Estimates for ideal, clean interfaces

Compound; Functional; Remark; Work of separation (WoS) [J m-2]
Cmcm Nb2B3(010)/Ia-3 Pr2O3(110) interface; surrogate r2SCAN+rVV10; this method failed a lab check: work of separation; 1.92
Fm-3m HgPo(110) on P4mm BaTiO3(210); surrogate r2SCAN+rVV10; this method failed a lab check: work of separation; 0.8
P-3m1 Hf2N2S(0001)/Fm-3m Mg2Sn(111) interface; surrogate r2SCAN+rVV10; -; 0.9
Pmmn TaNi3(001) on P63/mmc Co(10-10); surrogate r2SCAN+rVV10; -; 5.06